Machine-learning estimates, not calculations

alpha-quartz SiO2, defect pair of a vanadium interstitial defect and an arsenic dopant on a silicon site / surrogate DFT-HSE06 / binding energy (positive if they attract) (As_Si(-1) + vanadium_i(+1) → As_Si–vanadium_i(0)) 2.55 eV
wurtzite AlN, P on N's site next to a vacancy of Al / surrogate HSE06 / binding energy (positive if they attract) (P_N(+3) + v_Al(+1) → P_N–v_Al(+4)) 6.57 eV
zinc-blende GaAs, nearest-neighbour configuration of substitutional Te on the As site and an extra Li atom between lattice sites / ML-HSE06 / binding energy associated with Te_As(+1) + Li_i(+1) → Te_As–Li_i(+2) -0.34 eV
HfZrO4 (space group Pc), Na_Hf-Ti_Hf pair, an ordered alloy / ML-predicted HSE06 / pair binding energy (Na_Hf(+1) + Ti_Hf(0) → Na_Hf–Ti_Hf(+1)) 0.49 eV
rutile SnO2, one Li atom in an interstitial position directly beside the Ta_Sn substitutional defect / estimated HSE06 / binding energy with pair and constituents neutral -0.31 eV
rhombohedral LaAlO3, complex of substitutional Si on the La site and Ge substituting for Al at nearest-neighbour separation / ML-estimated HSE06 / binding energy (attraction positive) for Ge_Al(+1) + Si_La(+2) → Ge_Al–Si_La(+3) -0.13 eV
MgO (space group Fm-3m), N on O's site next to Sr on Mg's site / ML-estimated HSE06 / binding energy with the Fermi level at the valence band's top 0.41 eV
α-SnO (space group P4/nmm), Ti on Sn's site next to interstitial Co / ML-HSE06 / binding energy (positive if they attract) (Fermi level at the valence band's top) 0.17 eV
diamond cubic Si (space group Fd-3m), Na at an interstitial site immediately neighbouring a single Be atom replacing Si / estimated HSE06 / complex binding energy, Be_Si(-2) + Na_i(+1) → Be_Si–Na_i(-1) 0.95 eV
zircon-type HfSiO4, Mn_Si-C_i pair / surrogate HSE06 / binding energy (positive if they attract) (Mn_Si(-1) + C_i(+1) → Mn_Si–C_i(0)) 2.33 eV
monoclinic HfO2 (space group P21/c), Cu_i-H_i pair / surrogate HSE06 / binding energy of the 0 complex 0.84 eV
2H-WSe2, Nb at a site normally held by W in the first coordination shell of Sn on the W sublattice / ML-estimated HSE06 / binding energy with pair and constituents neutral 0.05 eV
cubic CeO2, Sb on Ce's site next to Ta on Ce's site / ML-predicted HSE06 / association energy for Sb_Ce(-1) + Ta_Ce(+1) → Sb_Ce–Ta_Ce(0) 0.39 eV
wurtzite GaN, complex of O substituting for N and P substituting for Ga / ML-predicted HSE06 / binding energy for all-neutral constituents 0.97 eV
beta-Si3N4 (space group P63/m), silicon-site vacancy next to an interstitial vanadium atom / ML-predicted HSE06 / pair binding energy (V_Si^0 + vanadium_i^2+ ⇌ (V_Si–vanadium_i)^2+, energy cost of separating the pair) 3.54 eV
bulk 2H-MoS2, substitutional O on the S sublattice beside Mn on the Mo site / ML-HSE06 / binding energy (positive if they attract) (Fermi level at mid-gap) 0.09 eV